Estimated by a model fitted to DFT

Ge (space group Fd-3m), interstitial Cl, q = -1, diamond-cubic
functional: estimated r2SCAN
long-range migration barrier: 1.17 eV

tetragonal stannous oxide, migration of the vanadium interstitial, q = +3
functional: surrogate HSE06
migration barrier: 0.92 eV